Compound & Functional & Remark & Mean bond distance [angstrom] \\
\hline
amorphous Lu52Ba43B5 oxide & ML-r2SCAN+rVV10 & a learned potential made the glass & 2.44 \\